However they are worded, all statements below give machine-learned estimates of the named method's results, not calculations or measurements. Some random noise has been added.

Note on O$_{\mathrm{i}}$-Sb$_{\mathrm{Te}}$ in zincblende CdTe: binding energy (neutral defects, > 0 is attractive) with estimated HSE is 1.05 eV.
System: the manganese–aluminum complex (Mn_i–Al_Si) in zinc blende Si0.5Ge0.5 (F-43m, ordered alloy); functional: estimated HSE; binding energy for neutral pair from neutral constituents (> 0 is attractive): 1.5 eV.
As for antimony on the oxygen site complexed with the molybdenum interstitial in zinc oxide (ZnO), the pairing energy for neutral defects (positive = bound) with estimated HSE comes out at 3.11 eV.
Estimated HSE puts the pairing energy (energy cost of separating the pair) for neutral pair from neutral constituents for a defect pair of Be at a substitutional site and Hf at a substitutional site (BeGe–HfGe) in diamond-cubic Ge at about 0.8 eV.
System: the N_{Ge}–Zn_{Ge} center in Ge; functional: estimated HSE; binding energy (positive = bound) for neutral defects: 1.3 eV.
For Au (001) in contact with Pd2Si (11-21) across an interface containing F at 0.20 monolayer coverage (remark: this method has passed no lab check, and failed one on pairs that react), the film-substrate work of separation (including relaxation, with the impurity remaining on the surface where it is more stable) at the estimated r2SCAN+rVV10 level of theory is about 1.74 J/m².
Density functional theory with estimated HSE puts the binding energy E_b for neutral pair from neutral constituents (> 0 is attractive) for Cl on Si's site next to Ni on Si's site in diamond cubic Si (Fd-3m) at about 2.08 eV.
Within the estimated r²SCAN approximation, the energy of segregation (dopant at the optimal interface site minus dopant in the semiconductor) for Zr at an interstitial site placed at the ZrIr3-on-Si (111) interface (remark: an idealized interface) takes the value about -2.9 eV.
Based on estimated r²SCAN, the relaxed separation work (lower of the values for leaving the impurity on the film or on the substrate) for the In (101)/MoSi-terminated Mo3Si (001) stack with 2.5e14 B atoms per square centimetre between the layers (remark: not checked against measurements) is estimated at about 1.85 J/m².
Going by estimated HSE, the binding energy (positive if they attract) (between neutral defects) for S on Ge's site next to interstitial Au in zinc-blende SiGe (F-43m, an ordered alloy) should be 2.0 eV.
For the binding energy (positive if they attract) (between neutral defects) of Nb in an interstitial position adjacent to Fe in an interstitial position in diamond-cubic Ge, estimated HSE yields 2.0 eV.
Estimated HSE | the vacancy–As complex (V$_\text{Ge}$–As$_\text{Ge}$) in zinc-blende SiGe (an ordered alloy) | binding energy for neutral pair from neutral constituents (isolated defects minus complex) | 1.73 eV
The estimated HSE prediction for the E_b (neutral defects, > 0 is attractive) of the Ru_{i}–F_{O} center in hexagonal La2O3 is 0.5 eV.
Checked the estimated r²SCAN best-site segregation energy (interface minus semiconductor interior) for the Ag interstitial at the boundary between Si (111) and a film of W5Si3 (remark: an idealized interface) and got about -2.1 eV.
With exchange and correlation described by estimated HSE, the binding energy (positive if they attract) (between neutral defects) for a Ba substitutional on Ga neighboring interstitial W in beta-Ga2O3 (C2/m) is 4.61 eV.
For one Ta atom in an interstitial position at the FeB4/Si (110) interface (remark: an idealized interface), the estimated r²SCAN best-site segregation energy (interface minus semiconductor interior) is -2.15 eV.
For the dopant segregation energy (best interface site relative to the semiconductor interior, negative if the interface is preferred) for In (body-centred tetragonal) on Ge (110) with substitutional B at the interface (remark: an idealized interface), the estimated r²SCAN value is about -0.3 eV.
